- CrMnNbO6 (P42nm): ML-r2SCAN+U shifted to the HSE06 gap Δn(λ → ∞) 0.112
- scandium(III) sulfide (Sc2S3) (P-1): ML-r2SCAN+rVV10 shifted to the HSE06 gap Δn(λ → ∞) 0.053
- AgAs3I (Pmna): ML-r2SCAN+rVV10 shifted to the HSE06 gap Δn(λ → ∞) 0.264
- V2YNdO8 (I-4m2): ML-r2SCAN shifted to the HSE06 gap Δn(λ → ∞) 0.169
- Ac6SeS10 (P4/n): ML-r2SCAN+rVV10 shifted to the HSE06 gap Δn(λ → ∞) 0.161
- BiSrNaSe3 (P21/m): ML-r2SCAN+rVV10 shifted to the HSE06 gap Δn(λ → ∞) 0.200
- PbHgMgO4 (Imma): ML-r2SCAN+U shifted to the HSE06 gap Δn(λ → ∞) 0.080
- Cr2O3H6 (R-3c): ML-r2SCAN shifted to the HSE06 gap Δn(λ → ∞) 0.050
- CeLaO2Cl2 (P4mm): ML-r2SCAN+rVV10 shifted to the HSE06 gap Δn(λ → ∞) 0.038
- Tl2BaSe4 (Cccm): ML-r2SCAN shifted to the HSE06 gap Δn(λ → ∞) 0.32
- Rb2Ti(RuO4)Cl2 (Pnma): ML-r2SCAN shifted to the HSE06 gap Δn(λ → ∞) 0.166
- Li3AsP2F18 (R-3m): ML-r2SCAN shifted to the HSE06 gap Δn(λ → ∞) 0.0041
- Rb2EuP4O12 (I-4): ML-r2SCAN shifted to the HSE06 gap Δn(λ → ∞) 0.0111
- C10H12O14Sc2 (P-1): ML-r2SCAN+rVV10 shifted to the HSE06 gap Δn(λ → ∞) 0.196
- C20H36N6NiO2 (P-1): ML-r2SCAN+rVV10 shifted to the HSE06 gap Δn(λ → ∞) 0.131
- Ga10Pb3SiO20 (C2/m): ML-r2SCAN shifted to the HSE06 gap Δn(λ → ∞) 0.0257